Estimates for ideal, clean interfaces

At the surrogate r2SCAN+rVV10 level, BaPdS$_2$(110) covered by SrAs(10$\bar{1}$0) shows a work of separation of 0.82 J/m².

According to surrogate r2SCAN+rVV10, Fm-3m ZrN(100) on P63/mcm Hf5Ge3(10-10) has a work of separation of 3.08 J/m².

At the surrogate r2SCAN+rVV10 level, LaH$_2$(111) covered by ZrMo$_2$(111) shows a work of separation of 2.45 J/m².

At the surrogate r2SCAN+rVV10 level, Y$_2$SiO$_5$(001) with a Ni(111) overlayer (remark: this method failed a lab check: a work of adhesion's change between two substrates) shows a work of separation of 1.18 J/m².